Estimates, from a fitted model

For each compound: ML-estimated shear modulus μ [GPa]; ML-estimated energy of formation [eV per atom]; ML-estimated melting point [kelvins]; ML-estimated Debye temperature [K]; ML-estimated bulk modulus K [GPa]
I0.16Cl1.84O7, 6.8, -0.09, 236, 210, 11
I2Xe, 4.58, 0.01, 392, 91, 7.9
Mn0.3Mo0.7, 95, 0.02, 2020, 400, 230
C2/c CdFe(SiO3)2, 54, -2.49, 1525, 490, 120
FV2, 56, -1.34, 1745, 440, 150
P6/mmm DyNi4B, 77, -0.47, 1712, 420, 160
Al3.1Pd0.9, 55, -0.48, 1204, 430, 110
Cr0.112O0.0018Tb0.0885Ti0.7965, 36.7, -0.02, 1463, 310, 100
Mg2Ge0.5925Si0.1975Sn0.2S0.01, 43.5, -0.33, 1288, 460, 52
SbPt2, 38.3, -0.36, 1429, 200, 180
WF4, 23.2, -2.44, 701, 250, 34
CrRh10Mo2, 137, -0.18, 1972, 450, 260
GaNi2Ge, 35.4, -0.35, 1192, 270, 150
ZrBe2O4, 107, -3.39, 2188, 760, 190
Sb0.15Ru0.85NbO4, 83, -2.11, 1644, 510, 220
RbNb3, 20.0, 0.24, 1441, 180, 55
BaGd2Al2O7, 94, -3.62, 2097, 510, 160
NbV2, 40.4, -0.09, 2087, 320, 180
AlFe2N, 99, -0.48, 1634, 530, 170
NaSrBr3, 10.1, -2.22, 851, 170, 21
Sn0.12Ta0.88Se2, 26.4, -0.82, 1533, 190, 55
Cmmm AlNi2B2, 100, -0.38, 1484, 600, 190
Ti3Al2Fe, 64, -0.39, 1556, 460, 130
Ir0.97Os0.03, 214, 0.03, 2641, 400, 350